Surrogate-model predictions

According to estimated r2SCAN+rVV10, CuZn(110) on NbSi2(11−21) (C40 structure) (remark: this method has passed no lab check, and failed one on pairs that react) has a work of separation (WoS) of 2.81 J/m2.
According to estimated r2SCAN+rVV10, the P-3m1 zirconium ditelluride (0001)/C2/c calcium dialuminate (100) interface (remark: this method failed a lab check: work of separation) has a work of interfacial separation of 0.31 J/m2.
At the estimated r2SCAN+rVV10 level, the Fm-3m potassium fluoride (100)/Fm-3m tin telluride (110) interface shows a work of interfacial separation of 0.22 J/m2.
According to estimated r2SCAN+rVV10, R-3m Bi(0001) on Cmcm YGe3(001) has a work of interfacial separation of 0.69 J/m2.